Values estimated by a neural network (not first-principles results).

According to ML-r2SCAN, tetragonal YFeGe₃ (space group I4mm, no. 107) has a width of hyperbolic range of 0.00 eV. According to ML-r2SCAN, cubic Sc₂RuAl (space group Fm3̄m, no. 225) has a mean sound speed of 3.4 km/s. At the ML-r2SCAN+U shifted to the HSE06 gap level, trigonal PbCuTeO₆ (space group P3̄1c, no. 163) shows an onset of direct absorption at 1 per μm of 2.1 eV. At the ML-r2SCAN level, rhombohedral Cu₄N₂Ge (space group R3̄m, no. 166) shows a rms Fermi velocity of 5.6 ×10⁵ m/s. According to ML-GW (G0W0@r2SCAN), tetragonal ordered AgIn₀.₅Al₀.₅Te₂ (space group I4̄, no. 82) has a predicted least direct gap of 1.6 eV. According to ML-r2SCAN, against HSE06's band edges, Al substituting for Ti in cation-ordered orthorhombic ZnTiN₂ has a defect's deepest level, from the nearer band edge of 0.45 eV. At the ML-HSE06 level, tetragonal YbNbO₄ (space group I4₁/amd, no. 141) shows an electronic polarisability of 10 Å³ per formula unit. According to ML-r2SCAN, SrCuGa6 (space group P4/mmm) has a cohesive energy of 3.2 eV/atom. According to ML-r2SCAN, trigonal LaMg₄Sc₃Au₄O₁₂ (space group P3̄, no. 147) has a distance to the next conduction band of 0.4 eV. At the ML-r2SCAN+rVV10 level, body-centered cubic Mo(110)/pyrite-type PdAs₂(111) shows a contact potential of 0.0 eV. At the ML-r2SCAN level, tetragonal Sc₂NiGe (space group P4/mmm, no. 123) shows an elastic constant (C11) of 155 GPa. At the ML-r2SCAN level, tetragonal MgIn₂SiN₄ (space group I4̄2m, no. 121) (at T = 300 K) shows a heat capacity weighted anharmonic linewidth percent of frequency of 0.5.